ML-hybrid DFT (HSE06) predicts that the (001) surface of AgSn2GaS4 [P21/m] (from the bulk band edges) has an IP of 5.3 eV.
ML-DFT (r2SCAN) gives YTi3Zn12CuSi [Cm] a shear modulus μ of 61 GPa.
ML-hybrid DFT (HSE06) predicts that Sr6N3Br2I [C2221] has an estimated band-gap energy of 2.8 eV.
ML-r2SCAN with HSE06's shift gives glassy Si–Zr–Y–O–N (17.9 at.% Si, 11.9 at.% Zr, 10 at.% Y, 31.3 at.% O and 28.9 at.% N) (remark: a learned potential made the glass; this method failed a lab check) an estimated E_g (Tauc) of 3.7 eV.
ML-r2SCAN+rVV10 with HSE06 band edges gives trigonal BaMg₂As₂(0001) contacted by tetragonal CoSn₂(110), coincidence cell 2 (remark: this method failed a lab check) a Φ_Bn of 0.7 eV.
ML-r2SCAN+U predicts that CsUBr6 [R-3m] has an estimated band-gap energy of 1.8 eV.
ML-r2SCAN+D3 gives glassy GaGeSeS (atomic ratio Ga:Ge:Se:S = 5:43:15:37) (remark: a learned potential made the glass) an estimated band gap E_g excluding band-tail states of 1.7 eV.
ML-r2SCAN with hybrid band edges predicts that amorphous Sm2O3 on Si3Ge (remark: a learned potential made the glass; this method failed a lab check; 4f levels left out) has a CBO (Sm₂O₃ relative to Si₃Ge) of 1.7 eV.
ML-DFT (r2SCAN) gives the copper zirconium titanium oxide Cu₅ZrTi₄O₁₅ [Cmm2] an optical dielectric constant calculated with r2SCAN of 6.7.
ML-r2SCAN+rVV10 with HSE06 band edges gives substitutional fluorine on the selenium site in silver chromium tin selenide AgCrSnSe₃ [Cmcm] (optimal growth conditions for forming the defect) (remark: further charges may be stable) a midgap formation energy of 1.2 eV.
ML-r2SCAN+rVV10 predicts that Im-3m Ta(110) on P-4m2 InGaP2(100) [zincblende (110)] (remark: this method failed a lab check) has a work of interfacial separation of 3.1 J m⁻².
ML-r2SCAN, quasi-harmonic to first order predicts that TbReNi intermetallic [I4₁/acd] has a r²SCAN orientation-averaged coefficient of linear thermal expansion at 300 K of 8 ppm/K.